Approximate values from a learned model (not calculations)

formula	symmetry	system	functional	remark	E_f(q = -1, EF = E_VBM) [eV]
CdGa4Sb4Se	R3m	N atom occupying a Se lattice site (NSe), in the growth that favours it most	ML-r2SCAN+rVV10 with HSE06 band edges	further charges may be stable	1.94